{"formula": "Pnma Ir2Si(001)/Fm-3m Mg2Sn(111)", "xc": "ML-r2SCAN+rVV10", "remark": "this method failed a lab check", "work of separation W_sep [J m-2]": 2.21}
{"formula": "Fm-3m Mg2Si(110)/P42/nmc HfO2(001), coincidence cell 2", "xc": "ML-r2SCAN+rVV10", "remark": "this method failed a lab check", "work of separation W_sep [J m-2]": 1.11}
{"formula": "Fd-3m CoCr2O4(100)/Pmc21 AlGaN2(100) [wurtzite (11-20)]", "xc": "ML-r2SCAN+rVV10", "remark": "this method failed a lab check", "work of separation W_sep [J m-2]": 3.44}
{"formula": "Imm2 Cu2SnTe3(010)/Fm-3m CaF2(110)", "xc": "ML-r2SCAN+rVV10", "remark": "this method failed a lab check", "work of separation W_sep [J m-2]": 0.21}
{"formula": "C2/m As2Te3(100)/P63mc InN(11-20), coincidence cell 2", "xc": "ML-r2SCAN+rVV10", "remark": "this method failed a lab check", "work of separation W_sep [J m-2]": 0.69}
{"formula": "Fm-3m PbSe(100)/Pnma LaYO3(001)", "xc": "ML-r2SCAN+rVV10", "remark": "this method failed a lab check", "work of separation W_sep [J m-2]": 0.82}
{"formula": "P63mc MgTe(10-10)/Cmce KO(010)", "xc": "ML-r2SCAN+rVV10", "remark": "this method failed a lab check", "work of separation W_sep [J m-2]": 0.53}
{"formula": "Fm-3m Ag(111)/F-43m AlSb(100), coincidence cell 2", "xc": "ML-r2SCAN+rVV10", "remark": "this method failed a lab check", "work of separation W_sep [J m-2]": 1.39}
{"formula": "Pnma LaLuO3(100) on Cmmm Ta5B6(010)", "xc": "ML-r2SCAN+rVV10", "remark": "this method failed a lab check", "work of separation W_sep [J m-2]": 2.40}
{"formula": "F-43m CuI(110)/R-3m KNdS2(0001)", "xc": "ML-r2SCAN+rVV10", "remark": "this method failed a lab check", "work of separation W_sep [J m-2]": 0.15}
{"formula": "P63/mmc Ta2AlC(0001)/Pbam Ru5Si3(110)", "xc": "ML-r2SCAN+rVV10", "remark": "this method failed a lab check", "work of separation W_sep [J m-2]": 5.62}
{"formula": "Im-3m W(110)/Fm-3m Pt(111)", "xc": "ML-r2SCAN+rVV10", "remark": "this method failed a lab check", "work of separation W_sep [J m-2]": 5.81}
{"formula": "Pm-3m Ti3InN(111)/P-4m2 HgCdTe2(001) [zincblende (100)]", "xc": "ML-r2SCAN+rVV10", "remark": "this method failed a lab check", "work of separation W_sep [J m-2]": 1.83}
{"formula": "Imma Zn2SnO4(001) [spinel (100)]/I4/mcm Nb5Ge3(110)", "xc": "ML-r2SCAN+rVV10", "remark": "this method failed a lab check", "work of separation W_sep [J m-2]": 3.20}
{"formula": "Cmcm TiSi2(010) on Pm-3m YMg(100)", "xc": "ML-r2SCAN+rVV10", "remark": "this method failed a lab check", "work of separation W_sep [J m-2]": 3.58}
{"formula": "P-4m2 InGaP2(100) [zincblende (110)] on P63mc CdSe(10-10), fit 4", "xc": "ML-r2SCAN+rVV10", "remark": "this method failed a lab check", "work of separation W_sep [J m-2]": 0.60}
{"formula": "Fm-3m Ag(100)/I41/a CaWO4(001)", "xc": "ML-r2SCAN+rVV10", "remark": "this method failed a lab check", "work of separation W_sep [J m-2]": 0.49}
{"formula": "P4/nmm ZrS(001)/Pna21 BeP2(100)", "xc": "ML-r2SCAN+rVV10", "remark": "this method failed a lab check", "work of separation W_sep [J m-2]": 0.69}
{"formula": "R3m RbIO3(11-20) on Cmcm Hf3AlN(010)", "xc": "ML-r2SCAN+rVV10", "remark": "this method failed a lab check", "work of separation W_sep [J m-2]": 4.90}
{"formula": "P63/mmc Sr(0001)/Fm-3m Cu(100), coincidence cell 3", "xc": "ML-r2SCAN+rVV10", "remark": "this method failed a lab check", "work of separation W_sep [J m-2]": 1.96}
{"formula": "R-3m Bi(01-15) on Pm-3m LuMg(111)", "xc": "ML-r2SCAN+rVV10", "remark": "this method failed a lab check", "work of separation W_sep [J m-2]": 2.39}
{"formula": "P63/mmc SrIn2P2(0001) on I-42d CuInSe2(110)", "xc": "ML-r2SCAN+rVV10", "remark": "this method failed a lab check", "work of separation W_sep [J m-2]": 1.24}
{"formula": "Fm-3m NaF(100) on Pnnm FeP2(101)", "xc": "ML-r2SCAN+rVV10", "remark": "this method failed a lab check", "work of separation W_sep [J m-2]": 0.33}
{"formula": "Fm-3m CsH(100)/F-43m NiMnSb(110)", "xc": "ML-r2SCAN+rVV10", "remark": "this method failed a lab check", "work of separation W_sep [J m-2]": 0.62}
{"formula": "Cmc21 Mg2PN3(100)/P4/mmm TiAlN2(001) [rock salt (100)]", "xc": "ML-r2SCAN+rVV10", "remark": "this method failed a lab check", "work of separation W_sep [J m-2]": 2.57}
{"formula": "P63/mmc Ti(0001)/Fm-3m SrS(100)", "xc": "ML-r2SCAN+rVV10", "remark": "this method failed a lab check", "work of separation W_sep [J m-2]": 1.20}
{"formula": "Pnma LaAsTe(001)/P63/mmc CuScO2(11-22), coincidence cell 2", "xc": "ML-r2SCAN+rVV10", "remark": "this method failed a lab check", "work of separation W_sep [J m-2]": 1.37}
{"formula": "Fm-3m PbSe(111)/I-4 Ti3Ge(110), coincidence cell 4", "xc": "ML-r2SCAN+rVV10", "remark": "this method failed a lab check", "work of separation W_sep [J m-2]": 1.91}
{"formula": "P63/mmc C(0001)/R-3c GaF3(01-12)", "xc": "ML-r2SCAN+rVV10", "remark": "this method failed a lab check", "work of separation W_sep [J m-2]": 0.18}
{"formula": "Pm-3m ScPt(110)/Im-3m Ta(110)", "xc": "ML-r2SCAN+rVV10", "remark": "this method failed a lab check", "work of separation W_sep [J m-2]": 3.67}
{"formula": "Cmcm ZrSi(111)/C2/m In2Si2O7(010)", "xc": "ML-r2SCAN+rVV10", "remark": "this method failed a lab check", "work of separation W_sep [J m-2]": 2.03}
{"formula": "P63/mmc Sm(0001) on Pm-3m KPbCl3(110)", "xc": "ML-r2SCAN+rVV10", "remark": "this method failed a lab check", "work of separation W_sep [J m-2]": 1.62}